Machine-learning estimates, not calculations

{"formula": "BN", "sg": "F-43m", "case": "C at a site normally held by N next to one Zr atom in place of a host B atom", "xc": "ML-estimated HSE06", "binding energy when E_F lies at mid-gap [eV]": 0.85}
{"formula": "β-Si3N4", "case": "S occupying one N site and O at an interstitial site side by side", "xc": "estimated HSE06", "neutral binding energy [eV]": 3.61}